Machine-learning estimates, not calculations

argutite (GeO2), substitutional Zn on the Ge sublattice beside Ni replacing a Ge atom
functional: ML-estimated HSE06
remark: shallow levels aren't counted
position of the -3/-4 level above the VBM: 2.66 eV

Hf0.5Zr0.5O2 in hafnia's polar orthorhombic form, with Hf and Zr in alternate (001) planes, Si on the Hf site beside a F_O substitution
functional: ML-predicted HSE06
remark: shallow levels aren't counted
depth of the -3/-5 level below the CBM: 0.16 eV

wurtzite ZnO (P63mc), Cl on O's site next to interstitial Fe
functional: ML-HSE06
remark: shallow levels aren't counted
ε(+3/+2) referenced to the valence band edge: 0.76 eV

hexagonal La2O3, substitutional Ga on the La site in the first coordination shell of an interstitial H atom
functional: ML-HSE06
remark: shallow levels aren't counted
position of the +1/-1 level above the VBM: 3.38 eV